All results below come from a machine-learned surrogate that estimates what the named method would give; none is a calculation or measurement. Some random noise has been added.

The neutral binding energy (referenced to the two isolated neutral defects, positive if pairing is favoured) that ML-estimated HSE06 assigns to one Li atom in place of a host Ge atom and Cd on a host lattice site side by side in germanium is 1.0 eV.
With the ML-estimated HSE06 functional, the pair stabilization energy (energy saved by combining two neutral defects into a neutral complex) for a complex of interstitial Ta and Cu occupying one Si site at nearest-neighbour separation in SiGe, ordered as zinc blende (the real alloy is random) works out to 2.36 eV.
Entry for a complex of a single Na atom replacing Si and interstitial C at nearest-neighbour separation in SiGe (F-43m) (remark: all defects neutral): ML-estimated HSE06 binding energy = about 2.7 eV.
In the ML-estimated HSE06 description of a complex of H on the Ge sublattice and the Se-on-Si substitution at nearest-neighbour separation in SiGe, ordered as zinc blende (the real alloy is random), the pair binding energy (energy of the isolated neutral defects minus that of the neutral pair) is 2.6 eV.
Going by ML-estimated HSE06, the association energy (energy released on pairing, with all species neutral) for the S interstitial in the first coordination shell of the Cl interstitial in silicon should be 0.32 eV.
Method: ML-estimated HSE06; property: defect-pair binding energy; structure: the H interstitial and Ag on the Si sublattice side by side in SiGe, ordered as zinc blende (the real alloy is random) (remark: all defects neutral); value: about 1.7 eV.
For the neutral binding energy (referenced to the two isolated neutral defects, positive if pairing is favoured) of a defect pair in SiGe (F-43m) with the P_Si substitutional defect next to Al on the Ge sublattice, ML-estimated HSE06 yields about 2.0 eV.
Property: total complex binding energy (summed formation energies of the neutral constituents minus that of the neutral cluster); system: the vacancy-dopant cluster P2ZnV in Si; ML-estimated HSE06 value: 4.8 eV.
For a system consisting of one Hf atom in place of a host Ge atom paired with substitutional As on the Ge site at nearest-neighbour distance in Ge (remark: all defects neutral), the ML-estimated HSE06 binding energy is 1.3 eV.
The ML-estimated HSE06 result for the complex binding energy (sum of the two neutral formation energies minus that of the neutral pair) of P at a site normally held by Ge with W occupying one Ge site as its nearest neighbour in SiGe, ordered as zinc blende (the real alloy is random) is about 1.59 eV.
[ML-estimated HSE06] The overall cluster binding energy (all species neutral, positive when more stable than the fully separated parts) for a vacancy decorated with one Se and two Sb on adjacent substitutional sites in Si (Fd-3m) is 5.5 eV.
As for one Nb atom in an interstitial position immediately neighbouring the Br-on-Ge substitution in germanium (remark: all defects neutral), the pairwise binding energy with ML-estimated HSE06 comes out at 2.6 eV.
